Estimates, from a fitted model

# ML-estimated forbidden gap [electron volts]; ML-estimated thermal conductivity κ [W/(m K)]
GaAlSe₂ | 2.17 7.3
orthorhombic LuSClO₃ (Pnma) | 5.88 2.69
BaHgZrS4 | 2.32 0.71
Si₃Mn₂ | 0.64 8.0
Sn0.92Ge0.08Se | 0.84 1.01
ScBiSe₂O | 0.64 1.46
Tl₂HgSnS₄ | 1.80 0.50
Cu3Ge0.95Si0.05S4 | 1.45 2.97